Calculated results with some random noise added

monoclinic HfO2, nearest-neighbour pair of the O vacancy and F substituting for O; approximate HSE06; energy of the +1/0 transition above the valence band top: 5.27 eV
cubic BN, C on B's site next to O on N's site; approximate HSE06; binding energy at E_F = mid-gap: -0.58 eV